Ho3AlB7 (Cmcm) was studied in ML-r²SCAN, where its bare plasma frequency ω_pl equals 2.9 eV.

Within ML-r²SCAN, DyMoC2 (Pnma) is found to have an elastic shear modulus of 116 GPa.

Within ML-r2SCAN+rVV10, the neutral Cu vacancy (VCu) in CuPt2S3 (P-3m1) (Cu-rich conditions) is found to have a formation energy of 0.8 eV.

Within ML-BEEF-vdW, on RPBE's structures, SmLu3(0001) (P6_3/mmc) is found to have a H adsorption energy (BEEF-vdW) of -0.9 eV.

Within ML-r²SCAN, Ba3Ni3Sn(010) (Cmcm) is found to have a work function φ of 1.9 eV.

Within ML-HSE, Mn4Si3AsO12 (Cmc2_1) is found to have an ε_inf of 3.1.

Rb3Na3Zn5P6O23 (P2_1/c) was studied in ML-r²SCAN, where its ε(0) equals 6.4.

Within ML-r²SCAN, Sr2Ag3ZnAl4 (P-4m2) is found to have an estimated band-gap energy of 0.0 eV.